Source of all values: a machine-learned model estimating the named method's output, not calculations or measurements. Some random noise has been added.

Using ML-estimated r2SCAN, we find that the relaxed separation energy per unit area for Nb(110) on Ti2N(111) (anti-rutile structure) with an amount of Zr equivalent to 1/4 ML trapped beneath the film (remark: not checked against measurements) is about 2.67 J/m2.
The ML-estimated r2SCAN functional places the relaxed separation work for Cd(0001) on MnP-type NiGe(111) with 11.0 atoms/nm² of H trapped beneath the film (remark: not checked against measurements) at about 0.4 J/m2.
Method: ML-estimated r2SCAN; property: relaxed work of separation (cost per unit area of detaching the film, with the impurity on the more favourable face); structure: Sn(100)/W-ended W2B(001) (CuAl2 structure) with H at a coverage of 2/3 ML between film and substrate (remark: not checked against measurements); value: 1.7 J/m2.
ML-estimated r2SCAN+rVV10 predicts the interfacial work of separation (both surfaces relaxed, impurity retained by the one that binds it more strongly) for an interface holding 0.90 ML of S between Ta(110) and Ti-ended 211 MAX-type Ti2AlN(0001) (remark: this method has passed no lab check, and failed one on pairs that react) to be about 2.8 J/m2.
We report the ML-estimated r2SCAN interfacial work of separation for the Au(001)/FeSi-type CoSi(110) boundary decorated with 12.3 atoms/nm² of N (remark: not checked against measurements) as about 0.41 J/m2.
For Hf-ended HfB2(0001) (aluminium diboride structure) covered first with an amount of F equivalent to 1/4 ML and then with Al(111) (remark: this method has passed no lab check, and failed one on pairs that react), the ML-estimated r2SCAN+rVV10 interfacial work of separation (both surfaces relaxed, impurity retained by the one that binds it more strongly) is 2.2 J/m2.
For reference, the ML-estimated r2SCAN+rVV10 relaxed adhesion energy (work per area to split the interface, minimized over which surface keeps the impurity) for the Au(001)/spinel-type MgGa2O4(001) interface after the addition of 4.3e14 atoms/cm² of O (remark: this method failed a lab check: a work of adhesion's change between two substrates) is 0.80 J/m2.
For the Al(111)-on-Ti-ended Ti5Si3(0001) (Mn5Si3 structure) interface carrying F at 0.57 monolayer coverage (remark: this method has passed no lab check, and failed one on pairs that react), we find the ML-estimated r2SCAN+rVV10 relaxed work of separation (impurity left on the energetically preferred surface) to be 0.81 J/m2.
Turning to Pt(111)/monoclinic tungsten trioxide-type WO3(001) with 6.5 atoms of Cl per square nanometre between film and substrate (remark: not checked against measurements), the ML-estimated r2SCAN relaxed work of adhesion amounts to about 0.0 J/m2.
We report the ML-estimated r2SCAN relaxed separation energy per unit area for a film of Au(001) on NaCl(001) (rock salt structure) with 1.2e15 atoms/cm² of Cr at the interface (remark: not checked against measurements) as 0.2 J/m².
We report the ML-estimated r2SCAN interfacial work of separation (both surfaces relaxed, impurity retained by the one that binds it more strongly) for the interface between Co(0001) and Al-ended 211 MAX-type V2AlC(0001) containing 1.2e15 atoms/cm² of B (remark: not checked against measurements) as about 3.16 J/m².
For a system consisting of Mo2C(101) (ζ-Fe2N structure) covered first with 0.56 ML of Al and then with Co(0001) (remark: this method has passed no lab check, and failed one on pairs that react), the ML-estimated r2SCAN+rVV10 relaxed interfacial work of separation is 3.36 J/m².
Question: For the V(110)/V-ended SrVO3(001) (cubic perovskite structure) boundary decorated with 1.4e15 atoms/cm² of C (remark: not checked against measurements), what is the relaxed separation energy per unit area in ML-estimated r2SCAN? Answer: 1.3 J/m².
The relaxed film-substrate work of separation obtained with ML-estimated r2SCAN for Li(110) in contact with Ta2C(0001) (anti-CdI2 structure) across an interface containing 7.4e14 C atoms per square centimetre (remark: not checked against measurements) is about 3.07 J/m².
The relaxed work of separation (cost per unit area of detaching the film, with the impurity on the more favourable face) obtained with ML-estimated r2SCAN+rVV10 for a film of W(110) on NaF(001) (rock salt structure) with 0.92 ML of Mn at the interface (remark: this method failed a lab check: a work of adhesion's change between two substrates) is 0.8 J/m2.
ML-estimated r2SCAN+rVV10 | a film of Pb(111) on HfGeO4(112) (scheelite structure) with 9.3e14 atoms/cm² of Mn at the interface (remark: this method failed a lab check: a work of adhesion's change between two substrates) | relaxed adhesion energy (work per area to split the interface, minimized over which surface keeps the impurity) | about 1.5 J/m2
